Estimates for ideal, clean interfaces

Calculations on the Os(0001)/Ti-ended Mn5Si3-type Ti5Si3(10−11) interface with surrogate r²SCAN+rVV10 (remark: this method has passed no lab check, and failed one on pairs that react) yield an interfacial work of separation of 4.67 J/m2. With surrogate r²SCAN+rVV10, we obtain for Fd-3m YNi2(111) on P42/mnm FeGa3(111) (remark: this method failed a lab check: work of separation) an interfacial work of separation of 3.52 J/m2. With surrogate r²SCAN+rVV10, we obtain for tetragonal TiGa3(112) on a monoclinic Nb2Se3(10-1) substrate an interfacial work of separation of 0.89 J/m2. Calculations on rhombohedral Ti5Al2C3(0001) on a trigonal MgO2H2(0001) substrate with surrogate r²SCAN+rVV10 (remark: this method failed a lab check: work of separation) yield an interfacial work of separation of 0.9 J/m2.